Predictions of a model fitted to DFT for real and hypothetical materials.

[ML-r2SCAN meta-GGA] amorphous 67SiO2-33MgO (mol%) (remark: a learned potential made the glass): estimated bandgap energy with band tails included = 4.37 eV
[ML-HSE06 hybrid DFT] amorphous Si10Se82Te8 (remark: a learned potential made the glass): estimated E_gap (excl. tail states) = 2.12 eV
[ML-r2SCAN meta-GGA] a-Si0.91Ti0.09O1.357N0.429 (remark: a learned potential made the glass): estimated bandgap energy with band tails included = 2.20 eV
[ML-r2SCAN+D3] a-P24Zr12Se58Te6 (remark: a learned potential made the glass): estimated E_gap (excl. tail states) = 1.52 eV
[ML-HSE06 hybrid DFT] a-Ge33Si10Ga6Te37S14 (remark: a learned potential made the glass): estimated E_gap (excl. tail states) = 1.57 eV
[ML-r2SCAN meta-GGA] a-Si0.91La0.09O1.081N0.582 (remark: a learned potential made the glass): estimated bandgap energy with band tails included = 3.34 eV
[ML-r2SCAN meta-GGA] amorphous Te89Al11 oxide (remark: a learned potential made the glass): estimated bandgap energy with band tails included = 2.35 eV
[ML-HSE06 hybrid DFT] a-Ge40Sb22Te31S7 (remark: a learned potential made the glass): estimated E_gap (excl. tail states) = 1.26 eV